Machine-learning estimates, not calculations

GaN, Cr interstitial migration, 1+ charge state; ML-estimated DFT (r2SCAN); migration barrier: 1.42 eV
GeO2 (space group P42/mnm), Ga interstitial migration, rutile, 3+ charge state; ML-predicted hybrid DFT (HSE06); migration barrier: 0.28 eV
InGaAs2 (space group P-4m2), I interstitial migration, ordered zinc-blende, 1+ charge state; estimated hybrid DFT (HSE06); migration barrier: 0.9 eV
MgO (space group Fm-3m), P migration by the vacancy mechanism, rock-salt, on O's site, paired with a vacancy of O, charge -1; estimated DFT (r2SCAN); migration barrier: 4.78 eV